# Estimates from a network trained on simulations for known or invented materials (not simulated directly)

[ML-r2SCAN+rVV10 with HSE06 band edges] InGaSb2 (100) [P-4m2] [zincblende (110)]/Ge (100) [Fd-3m] stack: valence band offset Ev(InGaSb2) − Ev(Ge) = -0.17 eV
[ML-r2SCAN] melt-quenched amorphous Co70Ga13Ni10B7 (remark: a learned potential made the glass): E_form = 0.04 eV/atom
[ML-r2SCAN] glassy B0.56Si0.44O1.47N0.16 (remark: a learned potential made the glass): dielectric constant κ (static) = 3.79
[ML-r2SCAN+rVV10] Rb2ZnCl4 (001) [Pnma]/YOF (0001) [R-3m] interface (remark: this method failed a lab check): work of separation = 0.24 J/m2
[ML-HSE06] C12H12FAtO2 (space group P-1): predicted electronic band gap = 3.92 eV
[ML-r2SCAN+rVV10] Rb3Ce3NpS8(01-12) slab (space group R-3m): ionization energy = 3.15 eV
[ML-HSE06 + spin-orbit coupling] Al0.375Ga0.625As0.5625Sb0.4375/In0.4375Ga0.5625As0.25Sb0.75 grown on Zn0.625Cd0.375Se(001) (remark: this method failed a lab check): valence band offset Ev(Al0.375Ga0.625As0.5625Sb0.4375) − Ev(In0.4375Ga0.5625As0.25Sb0.75) = -0.66 eV
[ML-r2SCAN+rVV10] bilayer LaTe (remark: this method failed a lab check): work of separation = 0.353 J/m2